Calculated results with some random noise added

When Lu on Hf's site next to Lu on Hf's site in monoclinic HfO2 is calculated with approximate HSE06 (remark: the host may rearrange around Lu_Hf–Lu_Hf(0)), the E_B (neutral) is 1.15 eV.
We ran approximate HSE06 on the H_i defect next to the In-on-Ga substitution in wurtzite GaN in P63mc and found that its complex binding energy for total charge +1 is 0.13 eV.